Properties predicted by machine learning for real and hypothetical materials

According to ML-r²SCAN+rVV10, bct In (001) on an orthorhombic RbO (011) substrate has an interface dipole of 2.4 eV. At the ML-r²SCAN+rVV10 level, face-centered cubic Pt (110) on a cubic PtP2 (110) substrate, coincidence cell 2 shows an interface dipole of 0.4 eV.